1. Y4Si3S (R-3m): ML-r2SCAN+rVV10 ε2^inter(0.75 eV) 20.8